Properties predicted by machine learning for possibly hypothetical materials (not first-principles results):

With ML-r2SCAN+rVV10, we obtain for Dy2CoS4 (R-3m) a hole effective mass of 1.98 m0. Calculations on InMo2Zr3LaBaS (1 0 9) (I4/mmm) with ML-r2SCAN meta-GGA yield a work function of 3.19 eV.